| Compound | Functional | Remark | E_form [eV atom⁻¹] |
|---|---|---|---|
| Ti14Te63Se23 glass | ML-r2SCAN+rVV10 | a learned potential made the glass | -0.2 |
| Ag25Sn24In12Te39 glass | ML-r2SCAN+rVV10 | a learned potential made the glass | -0.1 |
| amorphous Ti65Si27Ta8 oxide | ML-r2SCAN+rVV10 | a learned potential made the glass | -3.2 |
| amorphous Cu47Hf35Si18 oxide | ML-r2SCAN+rVV10 | a learned potential made the glass | -2.7 |
| amorphous Al94Nb4Ti2 oxide | ML-r2SCAN+rVV10 | a learned potential made the glass | -3.2 |
| amorphous Hf65Ti26Fe9 oxide | ML-r2SCAN+rVV10 | a learned potential made the glass | -3.5 |
| Si0.6Sr0.4O0.734N0.577 glass | ML-r2SCAN+rVV10 | a learned potential made the glass | -2.3 |
| amorphous Al36Si34Y30 oxide | ML-r2SCAN+rVV10 | a learned potential made the glass | -3.3 |
| Zn20As6Se74 glass | ML-r2SCAN+rVV10 | a learned potential made the glass | -0.2 |
| non-crystalline Ti63Zr37 | ML-r2SCAN meta-GGA | a learned potential made the glass | 0.1 |
| Ge10Sb10Te80 glass | ML-r2SCAN+rVV10 | a learned potential made the glass | 0.1 |
| amorphous B48Ca30Ti22 oxide | ML-r2SCAN+rVV10 | a learned potential made the glass | -3.0 |
| non-crystalline Fe52Co19Zr17Ta12 | ML-r2SCAN meta-GGA | a learned potential made the glass | 0.0 |
| 68GeO2·16SiO2·9ZrO2·7HfO2 glass | ML-r2SCAN+rVV10 | a learned potential made the glass | -2.2 |
| 44.6HfO2-41.5SrO-10.4MgO-3.6Al2O3 glass (mol%) | ML-r2SCAN+rVV10 | a learned potential made the glass | -3.5 |
| Si0.7Al0.3O0.906N0.629 glass | ML-r2SCAN+rVV10 | a learned potential made the glass | -2.2 |